Rough figures, taken from calculations and perturbed at random

- TiO2 [I41/amd], Fe migration by the interstitial mechanism, anatase, charge +3, unpaired electrons: 5: approximate DFT-HSE06 migration barrier (in all three dimensions) 0.01 eV
- titanium silicide (TiSi2) [#70], vacancy-mediated Al diffusion on the Ti sublattice, C54: approximate DFT-r2SCAN migration barrier (within the (0 0 1) plane) 3.79 eV
- aluminum oxide (Al2O3) [#167], vacancy-mediated N diffusion on the O sublattice, corundum, q = +1: approximate DFT-HSE06 migration barrier (in all three dimensions) 2.37 eV
- BAs [#216], N hopping between interstitial positions, zinc-blende, q = -1: approximate DFT-HSE06 migration barrier (in all three dimensions) 1.58 eV
- SiC [#186], Ru hopping between interstitial positions, 4H, q = +2: approximate DFT-HSE06 migration barrier (within the (0 0 1) plane) 3.56 eV
- magnesium oxide (MgO), Li hopping between interstitial positions, q = +1: approximate DFT-r2SCAN migration barrier (in all three dimensions) 1.53 eV
- hafnium oxide (HfO2) [#29], Co hopping between interstitial positions, polar orthorhombic, q = 0, unpaired electrons: 1: approximate DFT-r2SCAN migration barrier (along [0 0 1]) 1.47 eV
- Ge, vacancy-mediated Sb diffusion on the Ge sublattice, q = -2, unpaired electrons: 1: approximate DFT-r2SCAN (remark: At the lowest form or the saddle a carrier is only weakly bound, and spreads over much of the supercell; The program warned of excitonic_instability at the lowest form or on the highest hop, so an electronic state may not be the lowest) migration barrier (in all three dimensions) 1.13 eV
- beryllium oxide (BeO) [#186], He hopping between interstitial positions, wurtzite, q = 0: approximate DFT-HSE06 migration barrier (along [0 0 1]) 1.81 eV
- YOF [#166], vacancy-mediated In diffusion on the Y sublattice, rhombohedral, q = -3: approximate DFT-HSE06 migration barrier (within the (0 0 1) plane) 2.86 eV
- Ga2O3 [C2/m], Ge migration by the vacancy mechanism, β-phase, on Ga's site, paired with a vacancy of Ga, charge -2: approximate DFT-r2SCAN migration barrier (along [0 1 0]) 3.03 eV
- HfSiO4 [I41/amd], Ge migration by the interstitial mechanism, zircon-type, charge +4: approximate DFT-r2SCAN (remark: r2SCAN's barrier changed by +0.46 eV from the smaller supercell to the larger, so it may not be converged in the cell's size) migration barrier (along [0 0 1]) 1.2 eV
- SnO [P4/nmm], N migration by the vacancy mechanism, tetragonal, on O's site, paired with a vacancy of O, charge -1: approximate DFT-r2SCAN (remark: In r2SCAN, at the highest saddle, a mostly filled level lies 0.15 eV above the host's conduction edge, so with that method's gap the defect may not hold this charge there) migration barrier (within the (0 0 1) plane) 2.2 eV
- aluminum nitride (AlN), Mn hopping between interstitial positions, q = +1: approximate DFT-r2SCAN (remark: The lowest form's or the saddle's largest moves, in the smaller cell and then in HSE06, add up to over 0.8 Å, so HSE06's value is less sure; At the highest saddle the closed shell isn't the lowest electronic state; If the spin changes on the way, to 4 unpaired electrons, the barrier in r2SCAN could be as low as 0.92 eV; If the spin changes on the way, to 4 unpaired electrons, the barrier in HSE06 could be as low as 0.72 eV; If the spin changes on the way, to 2 unpaired electrons, the barrier in r2SCAN in the smaller cell could be as low as 1.69 eV) migration barrier (within the (0 0 1) plane) 3.49 eV
- lithium tantalum oxide (LiTaO3) [#161], Ca hopping between interstitial positions, rhombohedral, q = +2: approximate DFT-r2SCAN (remark: In r2SCAN the search met a form with two or more host atoms on other elements' sites, 3.2 eV under the path's top) migration barrier (in all three dimensions) 4.78 eV
- GeO2 [#136], W hopping between interstitial positions, rutile, q = +3, unpaired electrons: 1: approximate DFT-r2SCAN migration barrier (along [0 0 1]) 1.81 eV